Neural-network predictions for real and hypothetical materials

[ML-r2SCAN with spin–orbit coupling] Ca3GeSe3S (P21): hole-band spin splitting = 10.9 meV
[ML-r2SCAN with spin–orbit coupling] C8H6NaN3O2 (P21/c): hole-band spin splitting = 0.0 meV